Output of a DFT surrogate for materials that may not exist (not simulated directly):

We ran ML-r2SCAN meta-GGA on ClF2NaO2 (space group Cmcm) (absolute temperature 300 K) and found that its lattice thermal conductivity without isotope scattering is 1.42 W/mK.
When Ba5Mg (space group Cmmm) is calculated with ML-r2SCAN meta-GGA, the bare plasma frequency ωpl is 1.86 eV.
We ran ML-r2SCAN meta-GGA on KMoNbO6 (space group Imma) and found that its ε∞ (r2SCAN) is 5.06.
We ran ML-r2SCAN meta-GGA on Ir2Sc2Zn (space group Immm) and found that its formation energy is -0.85 eV per atom.
When the a-SiO2/a-HfO2 heterostructure with a ternary oxide interlayer of 50 cation% Ac and 50 cation% Gd at a cation sheet density of 10.9×10¹⁴ cm⁻² is calculated with ML-r2SCAN meta-GGA (remark: a learned potential made the glass; this method failed a lab check; the HfO2 is largely crystalline), the change in threshold voltage is -0.547 V.
When Pm-3m MgPd(110) on F-43m AlAs(110) is calculated with ML-r2SCAN+rVV10 with HSE06 band edges (remark: this method failed a lab check), the Schottky barrier height for electrons is 0.82 eV.
When the F-43m AlAs(110)/Immm CsO(011) interface is calculated with ML-r2SCAN+rVV10 with HSE06 band edges, the valence band step from CsO to AlAs is -0.78 eV.
We ran ML-r2SCAN on a learned potential's paths on Ni migration by the vacancy mechanism in RaSrLa6Ni2At2O6 (space group C2) (charge: 3, path: the easiest) and found that its migration energy barrier is 1.66 eV.
We ran ML-r2SCAN meta-GGA on Al3GeNi3Rh2Ru5 (space group P-3m1) and found that its predicted bandgap energy is 0.00 eV.
We ran ML-r2SCAN meta-GGA on the (100) surface of NdPS (space group Pnma) (remark: 4f levels left out) and found that its VBM depth below vacuum is 4.43 eV.
When Cr2Mo2Ni3O12S8V (space group R-3m) is calculated with ML-r2SCAN+U and HSE06, the static k value is 8.9.
When a dilute Mn solute in Sb (space group R-3m) is calculated with ML-r2SCAN+rVV10, the solution enthalpy referenced to the pure solute element is 0.63 eV.
When amorphous Sn10In13Te44Se33 is calculated with ML-r2SCAN+rVV10 (remark: a learned potential made the glass), the modulus of elasticity is 23.1 GPa.
We ran ML-r2SCAN+rVV10 on Br4FTa (space group I-4) and found that its shear modulus μ is 6.7 GPa.
We ran ML-r2SCAN meta-GGA on the a-SiO2/a-HfO2 interface with ScO_x interlayer (remark: a learned potential made the glass; this method failed a lab check; the HfO2 is largely crystalline) and found that its change in threshold voltage is -0.118 V.
We ran ML-r2SCAN+rVV10 on MoN4Sc3 (10-1) (space group P2/c) and found that its specific surface energy is 1.62 J/m^2.
When Al0.4375Ga0.5625Sb/In0.5Al0.5P on GaSb(001) is calculated with ML-HSE06 + spin-orbit coupling (remark: this method failed a lab check), the conduction band step from Al0.4375Ga0.5625Sb to In0.5Al0.5P is -0.56 eV.
We ran ML-r2SCAN meta-GGA on NaSe3V (space group C2/c) and found that its ε∞ (r2SCAN) is 9.2.
When Al0.84Si0.16O1.42N0.107 glass is calculated with ML-r2SCAN meta-GGA (remark: a learned potential made the glass), the εs is 8.0.
We ran ML-r2SCAN+rVV10 with HSE06 band edges on C2/m Pt3Si(10-1) on Pnnm FeAs2(010) (remark: this method failed a lab check) and found that its Schottky barrier height for electrons is 0.36 eV.
When NbMnIr2 (space group Fm-3m) is calculated with ML-r2SCAN meta-GGA, the shear modulus μ is 80 GPa.
We ran ML-r2SCAN with HSE06 band edges on the IrSn2–AlAs(001) interface (remark: this method failed a lab check) and found that its Schottky barrier height for electrons is 0.96 eV.
We ran ML-HSE06 hybrid DFT on a Te vacancy (VTe) in BaO6TeTi (space group P312) (remark: further charges may be stable) and found that its ε(−/0) − Ev is 2.41 eV.
When CuPd(110) on LiTaO3(11−20) (lithium niobate structure) is calculated with ML-r2SCAN+rVV10 (remark: this method failed a lab check), the work of interfacial separation per unit area is 1.23 J/m^2.